Estimates, from a fitted model

# ML-estimated energy gap [eV]; ML-estimated Debye temperature Θ_D [K]
NaTaWO6: 3.62 390
Si0.75Ge0.25Te2: 0.84 162
Mg2GeO0.1Se3.9: 2.08 260
Sc0.46Sb1.54Te2.8S0.2: 0.45 181
K3La0.97Ce0.03P2O8 [P21/m]: 7.64 397
CsLi0.1W1.9O6: 3.31 289
LiV3(SbS3)4: 0.91 248
Li0.44Zn0.5Ga0.5Ge1.56N3: 3.34 587